According to ML-r²SCAN, the (-1 1 1) facet of Pb3K2O4 (P1, no. 1) has an E_vac − E_VBM of 4.0 eV.
According to ML-r²SCAN, BaPt3S4 (C2/m) has a predicted VBM–CBM gap of 0.9 eV.